Compound; Space group; Method; Estimated onset–gap separation (E_onset − E_gap) [eV]
monoclinic KTlZrTe3; C2; ML-r2SCAN+rVV10 shifted to the HSE06 gap; 0.232
SbAl3O6; P21/c; ML-r2SCAN shifted to the HSE06 gap+SOC; 0.176
orthorhombic KZn4(VO4)3; Pccn; ML-r2SCAN shifted to the HSE06 gap; 0.102
monoclinic Y(IO3)3; P2_1/c; ML-r2SCAN shifted to the HSE06 gap; 0.068